These calculated values have been blurred a little, so none is exact

1. 4H-SiC, O replacing a C atom beside N on the C site: approximate HSE06 binding energy (positive if they attract) (between neutral defects) 0.36 eV
2. zinc-blende GaAs, substitutional Zn on the Ga site and substitutional N on the As site on neighbouring sites: approximate HSE06 neutral binding energy 0.34 eV